Estimates, from a fitted model

# ML-estimated bulk modulus [GPa]; ML-estimated hardness [GPa]
Ca₃Bi₂ 38.3 1.28
Mn₂Ir₃O₈ 194 9.2
LaRuIn4.75Ag0.25 76 2.75
Pt₀.₉Al₀.₁ 275 2.13
AlYb₂ 36.6 1.45
Ca₆InPPb₃O₁₆ 110 5.4
Zn₀.₉₅Ni₀.₀₅Cr₂O₄ 207 12.7
Cr₀.₀₅₈₂V₀.₉₁₁₈Sb₂ 84 3.37
trigonal Sn₀.₈₃V₀.₁₃₁₈Ti₀.₀₂₃₂S₂ [P3̄m1] 30.3 2.05
Cd₂Sn 45.9 1.13
WFe₀.₉₄Os₀.₀₆ 299 12.8
NiH2TeO5 92 4.50
NbO₃ 108 7.8
Co₂W₃N 350 14.5
KYbO₂ 90 4.97
Ti₂Ni(SbO₅)₂ 180 10.3
Zn₇O₃ 84 3.13
LuMgPO 107 8.5
Ba3YRhO6 110 6.9
LaCeHfNb 53 1.56
Fe2Ga4O9 201 11.4
Sr₂AlNi₄P₅ 94 7.0
LaMn2In 57 3.31
P₄H₄BrNO₆ 18.3 1.98
Fe2MgTe4 [I-4] 31.1 1.53
Cd₀.₁₅Mg₀.₈₅I₂O₆ 26.1 3.01
Pb₀.₉₈Sr₀.₀₂O 24.3 1.85
K₂Zr₄TiO₁₁ 130 8.5
Nd₂N 72 3.17
LaCr₃O₆ 175 14.4
DyFBa 31.5 1.71
tetragonal Fe₃P₀.₇S₀.₃ [I4̄] 157 7.5